Note: every value here is a machine-learned estimate of the named method's result; none was calculated or measured. Some random noise has been added.

Checked the ML-r2SCAN solute segregation energy (energy with the dopant at its preferred interface site less that with it in the semiconductor) for the Ga-on-Si substitution at the Si(001) face beneath a layer of amorphous Y2O3 (remark: an idealized interface; a learned potential made the glass) and got 0.2 eV.
For a system consisting of Mo at a site normally held by Sn paired with the Br_O substitutional defect at nearest-neighbour distance in SnO (P4/nmm) (remark: all defects neutral), the ML-HSE06 binding energy is about 0.5 eV.
For an extra Ag atom between lattice sites directly beside the Ni interstitial in LaAlO3, we find the ML-HSE06 pair stabilization energy (energy saved by combining two neutral defects into a neutral complex) to be 0.64 eV.
The short answer is that the ML-HSE06 neutral-state binding energy for Na at an interstitial site as a nearest neighbour of an extra Zr atom between lattice sites in anatase TiO2 is about 0.3 eV.
With the ML-HSE06 functional, the neutral binding energy (referenced to the two isolated neutral defects, positive if pairing is favoured) for a complex of Si on the P sublattice and the Sb_P substitutional defect at nearest-neighbour separation in zinc-blende InP works out to about 0.4 eV.
If you need the pair binding strength (energy by which the neutral pair lies below its separate neutral constituents) for Sb occupying one O site as a nearest neighbour of Re at a site normally held by Sc in bixbyite Sc2O3, ML-HSE06 gives 1.43 eV.
For the work of separation (relaxed separated slabs minus the joined interface, per unit area, with the impurity on its preferred side) for Au(111)/SiC(110) (zinc blende structure) with S at 0.85 monolayer coverage between film and substrate (remark: not checked against measurements), the ML-r2SCAN value is 0.3 J/m2.
The interfacial segregation energy that ML-r2SCAN assigns to the W interstitial located at the Si(001)/ErAs boundary (remark: an idealized interface) is -1.77 eV.
